# Output of a DFT surrogate for real and hypothetical materials (not simulated directly)

## HfSeSO [#4], carriers: electrons
ML-HSE06 with spin-orbit coupling where it matters, over all directions results
average electron effective mass: 0.59 m_e